Rough figures, taken from calculations and perturbed at random

crystal & space group & system & method & result \\
\hline
wurtzite AlN & P63mc & O on N's site next to Sc on Al's site & approximate DFT-HSE06 & E$_{bind}$ for Fermi energy at mid-gap (positive = bound) 0.21 eV \\
alpha-GaN & - & phosphorus replacing nitrogen neighboring carbon replacing nitrogen & approximate DFT-HSE06 & E$_{bind}$ for $\mathrm{C_{N}}^{0}$ + $\mathrm{P_{N}}^{1+}$ ⇌ ($\mathrm{C_{N}}$–$\mathrm{P_{N}}$)$^{1+}$ (positive = bound) 1.11 eV \\